{"compound": "junction between Ga0.5Al0.5N and Al0.875In0.125N, coherently strained to (10−10)-oriented AlN", "method": "ML-HSE06 with spin–orbit coupling", "remark": "this method failed a lab check", "barrier height for holes going from Al0.5Ga0.5N to In0.125Al0.875N [eV]": 0.08}
{"compound": "film of W5Si3(110) (I4/mcm) on GeAsSe(001) (Pnna)", "method": "ML-r²SCAN+rVV10 with HSE06 band edges", "remark": "this method failed a lab check", "electron Schottky barrier [eV]": 1.25}
{"compound": "monolayer GeS on Sn(100)", "method": "ML-r²SCAN+rVV10", "ideal work of separation (unrelaxed) [J/m2]": 0.47}
{"compound": "WRh (130)", "space_group": "Cmcm", "method": "ML-r²SCAN+rVV10", "vacuum work function [eV]": 4.78}